Machine-learning estimates:

ML-HSE06 gives monoclinic Na2Y2Po3S (C2/c, no. 15) an estimated E_g of 1.53 eV.